formula & space group & theory & plasma frequency [eV] \\
\hline
Y3Pd4 & R-3 & ML-r2SCAN meta-GGA & 3.01 \\
Pd$_{4}$ZnZr$_{5}$Ca$_{2}$ & C2/c & ML-r2SCAN meta-GGA & 2.06 \\
Pt$_{3}$RhSb$_{8}$ & P2/m & ML-r²SCAN+rVV10 & 3.46 \\
Zn$_{5}$Si$_{5}$Pd$_{6}$ & Pna2$_{1}$ & ML-r2SCAN meta-GGA & 3.60 \\
Ti2Co3Ge & P63/mmc & ML-r2SCAN meta-GGA & 2.79 \\
SrLa3Au4 & P4/mmm & ML-r2SCAN meta-GGA & 4.72 \\
Zn$_{5}$PdLa$_{2}$ & Cmcm & ML-r2SCAN meta-GGA & 3.05 \\
IrY$_{6}$Se$_{5}$ & C2/m & ML-r2SCAN meta-GGA & 1.79 \\
Rh$_{2}$Gd & Cmmm & ML-r2SCAN meta-GGA & 3.74 \\
Zr$_{4}$LaCa$_{2}$Ba & P3m1 & ML-r2SCAN meta-GGA & 2.15 \\
AgPd$_{3}$Ca$_{2}$Si$_{4}$ & P$\bar{4}$m2 & ML-r2SCAN meta-GGA & 5.27 \\
Ga$_{3}$Ta$_{2}$Hf$_{4}$C$_{3}$ & C2/c & ML-r2SCAN meta-GGA & 3.25 \\
SnPtO & P2$_{1}$ & ML-r2SCAN meta-GGA & 1.04 \\
Ba12PtAu5 & C2/m & ML-r²SCAN+rVV10 & 2.02 \\
AlCu$_{3}$Ti & Cmcm & ML-r2SCAN meta-GGA & 3.59 \\
Rh$_{2}$Mn$_{2}$Ni & C2/c & ML-r2SCAN meta-GGA & 2.65 \\
Sn$_{2}$Au$_{3}$Ag$_{2}$ & C2/m & ML-r2SCAN meta-GGA & 6.20 \\
Nb$_{3}$Si & P4/mmm & ML-r2SCAN meta-GGA & 4.38 \\
SnCuCo$_{6}$CN & R3 & ML-r2SCAN meta-GGA & 1.88 \\
MgTi$_{2}$Zr & P4$_{2}$/mmc & ML-r2SCAN meta-GGA & 2.29 \\
Pd$_{8}$Zn$_{10}$CaSr$_{3}$ & C2/m & ML-r2SCAN meta-GGA & 4.18 \\
SnPdSe$_{2}$ & Pmn2$_{1}$ & ML-r²SCAN+rVV10 & 2.35 \\
PtY$_{2}$Sr & P4/mmm & ML-r2SCAN meta-GGA & 3.19 \\
SnZn$_{2}$Au$_{6}$ & C2/m & ML-r2SCAN meta-GGA & 6.72 \\
Zn$_{3}$FeLa$_{2}$P$_{4}$ & P$\bar{4}$m2 & ML-r2SCAN meta-GGA & 2.78 \\
PtCuCa & P$\bar{6}$2m & ML-r2SCAN meta-GGA & 3.92 \\
Ni$_{10}$Co$_{4}$CrGe$_{7}$ & P6$_{3}$/mmc & ML-r2SCAN meta-GGA & 2.36 \\
Zr2Nb2Mo12AuS20 & Cm & ML-r2SCAN meta-GGA & 0.98 \\
NiCa$_{2}$Ge$_{2}$ & C2/m & ML-r2SCAN meta-GGA & 3.16 \\
BiTi$_{6}$As & P2/m & ML-r2SCAN meta-GGA & 1.83 \\
Pt$_{7}$Cu$_{5}$Sr & Imm2 & ML-r2SCAN meta-GGA & 3.60 \\
Ag$_{7}$O$_{20}$Te$_{2}$W$_{2}$ & P$\bar{1}$ & ML-r2SCAN meta-GGA & 0.64 \\